{"formula": "Zr3Ti7Si4Mo3Rh3", "sg": "C2/m", "xc": "ML-r2SCAN", "C44 [GPa]": 91.9}
{"formula": "Zr2Pd3Al", "sg": "R-3m", "xc": "ML-r2SCAN", "C44 [GPa]": 53.7}
{"formula": "Pt3In4Zr16Sr", "sg": "P-1", "xc": "ML-r2SCAN", "C44 [GPa]": 43.6}
{"formula": "Mg5Pr4Ge", "sg": "C2/m", "xc": "ML-r2SCAN", "C44 [GPa]": 28.5}
{"formula": "H3Al3O6", "sg": "Pnma", "xc": "ML-r²SCAN+rVV10", "C44 [GPa]": 111.3}
{"formula": "Ru5MnSc4", "sg": "P4/mmm", "xc": "ML-r2SCAN", "C44 [GPa]": 60.0}
{"formula": "C6H6Cl2RbNO3S", "sg": "P2_1/c", "xc": "ML-r²SCAN+rVV10", "C44 [GPa]": 7.5}
{"formula": "Fe2YGeSb", "sg": "Amm2", "xc": "ML-r2SCAN", "C44 [GPa]": 36.7}
{"formula": "La5Ni3", "sg": "I4/mcm", "xc": "ML-r2SCAN", "C44 [GPa]": 8.1}
{"formula": "Sn2Sb2Se5", "sg": "P-3m1", "xc": "ML-r²SCAN+rVV10", "C44 [GPa]": 24.7}
{"formula": "FeNi3P4", "sg": "P2_1/m", "xc": "ML-r2SCAN", "C44 [GPa]": 110.0}
{"formula": "Ti3NbAlFeSn3", "sg": "P2/m", "xc": "ML-r2SCAN", "C44 [GPa]": 66.7}
{"formula": "ZnCuSr2S2Se2", "sg": "R-3m", "xc": "ML-r2SCAN", "C44 [GPa]": 20.7}
{"formula": "Pd6LuAs", "sg": "P4/mmm", "xc": "ML-r2SCAN", "C44 [GPa]": 59.6}
{"formula": "PbAuPr", "sg": "P-6m2", "xc": "ML-r2SCAN", "C44 [GPa]": 32.4}
{"formula": "BaTi4N6", "sg": "Cmcm", "xc": "ML-r2SCAN", "C44 [GPa]": 103.5}
{"formula": "Bi2AuNi", "sg": "P-3m1", "xc": "ML-r2SCAN", "C44 [GPa]": 27.2}
{"formula": "Sc4AuPt2", "sg": "Cmmm", "xc": "ML-r2SCAN", "C44 [GPa]": 44.6}
{"formula": "MgCa4S5", "sg": "R-3m", "xc": "ML-r²SCAN+rVV10", "C44 [GPa]": 47.9}
{"formula": "Mo2GdKO8", "sg": "C2/c", "xc": "ML-r2SCAN", "C44 [GPa]": 33.1}
{"formula": "CoAg3O6", "sg": "P2_1/c", "xc": "ML-r²SCAN+U", "C44 [GPa]": 45.0}
{"formula": "P4S5", "sg": "P21", "xc": "ML-r2SCAN", "C44 [GPa]": 5.9}
{"formula": "Sc17YCa", "sg": "R3m", "xc": "ML-r2SCAN", "C44 [GPa]": 26.2}
{"formula": "GdScGe", "sg": "I4/mmm", "xc": "ML-r2SCAN", "C44 [GPa]": 46.2}
{"formula": "HfYRu2", "sg": "Fm-3m", "xc": "ML-r2SCAN", "C44 [GPa]": 58.7}
{"formula": "Hg2CS", "sg": "R3m", "xc": "ML-r2SCAN", "C44 [GPa]": 0.8}
{"formula": "Zn6Pd", "sg": "Fm-3m", "xc": "ML-r2SCAN", "C44 [GPa]": 51.7}
{"formula": "SrZr4V6O24", "sg": "P3m1", "xc": "ML-r2SCAN", "C44 [GPa]": 28.2}
{"formula": "RuGaAlScY", "sg": "I4/mmm", "xc": "ML-r2SCAN", "C44 [GPa]": 50.6}
{"formula": "Y2Cr2Fe3Ge2", "sg": "I4/mcm", "xc": "ML-r2SCAN", "C44 [GPa]": 61.5}
{"formula": "SmNaAg", "sg": "P-62m", "xc": "ML-r2SCAN", "C44 [GPa]": 14.7}
{"formula": "Rh2CuCo3ScHf2", "sg": "Amm2", "xc": "ML-r2SCAN", "C44 [GPa]": 70.8}